| compound | symmetry | theory | r.m.s. Fermi speed [×10⁵ m/s] |
|---|---|---|---|
| Au1 Rh2 Y6 | Immm | ML-r²SCAN | 1.65 |
| MgHfNRh | F-43m | ML-r²SCAN | 5.57 |
| Ce9 Ga4 | Ima2 | ML-r²SCAN | 1.08 |
| Ti4Zn2Mg | Fd-3m | ML-r²SCAN | 1.87 |
| Hf3PdAl3Ge2 | P-62m | ML-r²SCAN | 3.10 |
| Bi1 Ca2 Sn2 | P4/nmm | ML-r2SCAN+rVV10 | 7.55 |
| Gd3Mg13Cu3Ag8Rh2 | Cm | ML-r²SCAN | 4.73 |
| C1 Cr1 Ge2 Ta3 | Fd-3m | ML-r²SCAN | 3.04 |